1. Ti-terminated PbTiO3(100) (tetragonal perovskite structure) with an AgMg(110) overlayer: ML-r2SCAN+rVV10 with HSE06 band edges electron barrier 0.37 eV
2. Lu6N3SeO2 (C2/m): ML-r2SCAN predicted band gap 0.00 eV
3. C10H24N2O4 (P4/m), (211) facet, from the bulk band edges: ML-r2SCAN+rVV10 ionization potential 6.08 eV
4. amorphous Ta14.1Ga13.1Al7.2O65.6: ML-r2SCAN (remark: a learned potential made the glass) predicted gap with tail states 3.79 eV
5. CrAg2TeO7 (P-3), neutral O vacancy, O-rich: ML-r2SCAN defect formation energy 1.51 eV
6. amorphous GeTeSe (atomic ratio Ge:Te:Se = 68:11:21): ML-r2SCAN+rVV10 (remark: a learned potential made the glass) density 5.12 g/cm³
7. amorphous Si–Ta–O–N (24.4 at.% Si, 9 at.% Ta, 57.3 at.% O and 9.3 at.% N): an ML model of a learned potential density 3.71 g/cm³
8. CdAg2GeSeS3 (Cm): ML-r2SCAN mean lattice thermal conductivity with one isotope of each element at 300 K by the Boltzmann equation in r2SCAN 0.59 W/(m K)
9. cesium zirconium arsenide (Cs2ZrAs2) (P4_2/mcm): ML-r2SCAN+rVV10 (remark: without LO-TO splitting) top optical phonon 278 cm⁻¹
10. scandium pyrosilicate (P2_1/c), (011) facet: ML-r2SCAN surface energy 1.23 J/m²
11. radium ruthenium tin oxide (Ra8RuSn2O14) (C2/m): ML-r2SCAN (remark: without LO-TO splitting) top optical phonon 628 cm⁻¹
12. iron tantalum selenide (FeTaSe3) (P2_1/m), neutral tantalum vacancy, Ta-rich growth conditions: ML-r2SCAN+rVV10 defect formation energy 3.70 eV
13. Pm-3m SrTiO3(110) on P63mc InN(0001)A: ML-r2SCAN+rVV10 (remark: this method failed a lab check) work of separation 1.60 J/m²
14. amorphous La–Zr–O–N (25.9 at.% La, 16.6 at.% Zr, 28.8 at.% O and 28.8 at.% N): ML-r2SCAN (remark: a learned potential made the glass) static dielectric constant 28.1
15. amorphous Al24.7Ge12.7O62.5: an ML model of a learned potential density 3.29 g/cm³
16. film of RuO2(100) on Fe2B(101): ML-r2SCAN+rVV10 (remark: this method failed a lab check) work of separation 3.15 J/m²
17. bilayer Ni2Tl2Se5: ML-r2SCAN+rVV10 (remark: this method failed a lab check) work of separation 0.406 J/m²
18. francium lead uranium selenide (Fr2Pb2USe6) (C2/m): ML-r2SCAN+rVV10 hole mass 1.19 m_e
19. Ruddlesden-Popper Mn2K3F7: ML-r2SCAN+U+rVV10 predicted band gap 3.91 eV
20. barium iridium oxide (Ba2IrO4) (I4/mmm), neutral iridium vacancy, Ir-rich growth conditions: ML-r2SCAN defect formation energy 0.95 eV
21. a-Ga0.8Si0.2O0.36N0.83 on 4H-SiC: ML-r2SCAN with hybrid band edges (remark: a learned potential made the glass; this method failed a lab check) electron barrier -0.58 eV
22. Cu2Fe14Al14MnMg (P-6m2), neutral iron vacancy, Fe-rich growth conditions: ML-r2SCAN defect formation energy 0.78 eV
23. Al7Na2O2N6F (I-4m2): ML-r2SCAN bulk modulus 146 GPa
24. ZnIn2Se4 (I-4): ML-r2SCAN electronic permittivity by r2SCAN 6.82
25. amorphous Si85Y6B5Al4 oxynitride with 50% N: ML-r2SCAN with HSE06's shift (remark: a learned potential made the glass; this method failed a lab check) predicted Tauc gap 4.87 eV
26. Li3LuRhO5 (P-1): ML-r2SCAN+U mean electron mass 9.0 electron masses
27. amorphous GeTeSe (atomic ratio Ge:Te:Se = 33:12:55): ML-r2SCAN+rVV10 (remark: a learned potential made the glass) formation energy -0.15 eV/atom
28. gold cadmium gallium telluride (AuCd2GaTe4) (I-42m): ML-r2SCAN+rVV10 mean lattice thermal conductivity with one isotope of each element at 300 K by the Boltzmann equation in r2SCAN 0.68 W/(m K)
29. aluminum orthoniobate (Pbcn), (100) facet: ML-r2SCAN surface energy 1.27 J/m²
30. YSi(010) deposited on SrAl4O7(110): ML-r2SCAN+rVV10 with HSE06 band edges (remark: this method failed a lab check) electron barrier 1.02 eV
31. Sr-Ag-Zn compound Sr4AgZn2 (I4/mmm): ML-r2SCAN predicted band gap 0.00 eV
32. Si2Ni2Sn (P4/mbm): ML-r2SCAN mean linear thermal expansion at 300 K 13.8 ppm/K